Surrogate-model predictions

Compound  Symmetry  System  Theory  Result
hexagonal GaN  -  substitutional P on the Ga sublattice paired with Y replacing a Ga atom  estimated HSE06  defect-pair binding energy for P_Ga(+2) + Y_Ga(0) → P_Ga–Y_Ga(+2) 0.29 eV
wurtzite ZnO  P63mc  fluorine atom occupying an oxygen site next to a zinc atom at an interstitial site  ML-estimated HSE06  binding energy when E_F lies at the valence band's top -1.17 eV
CuAu-type InGaAs2  -  Ge_In substitution next to a Hf atom occupying an In site, an ordered alloy  ML-predicted HSE06  complex binding energy, Ge_In(+1) + Hf_In(+1) → Ge_In–Hf_In(+2) -0.28 eV
Si-I  -  Na interstitial beside interstitial Na  surrogate HSE06  pair binding energy (Na_i(+1) + Na_i(+1) → Na_i–Na_i(+2)) -0.36 eV
4H-SiC  -  nearest-neighbor pair of interstitial Li and Bi at a C site  estimated HSE06  binding energy at E_F = the conduction band's bottom 1.09 eV
α-Al2O3  R-3c  Ta occupying one Al site as a nearest neighbour of Mn occupying one Al site  estimated HSE06  complex binding energy for total charge -2 0.81 eV
monoclinic HfO2  -  Nb_Hf-C_i pair  estimated HSE06  stabilization energy of the pair in Nb_Hf(-1) + C_i(-2) → Nb_Hf–C_i(-3) 0.23 eV
Hf0.5Zr0.5O2 in hafnia's polar orthorhombic form, with Hf and Zr in alternate (001) planes  -  Lu_Zr substitution paired with Mg in place of one Hf atom  ML-estimated HSE06  binding energy (Fermi level at the conduction band's bottom) -0.25 eV
monoclinic ZrO2  -  C_Zr substitution paired with an extra, interstitial H atom  ML-estimated HSE06  binding energy associated with C_Zr(+2) + H_i(+1) → C_Zr–H_i(+3) 0.91 eV
zinc-blende GaAs  F-43m  nearest-neighbor pair of a Zn atom occupying a Ga site and Ge on the Ga site  ML-estimated HSE06  stabilization energy of the pair in Ge_Ga(+1) + Zn_Ga(-1) → Ge_Ga–Zn_Ga(0) 0.29 eV
tetragonal SrTiO3  I4/mcm  Al in place of one Ti atom paired with a Ta atom occupying a Sr site  ML-estimated HSE06  neutral binding energy 3.08 eV
anatase TiO2  -  F on O's site next to Fe on Ti's site  surrogate HSE06  neutral binding energy 2.41 eV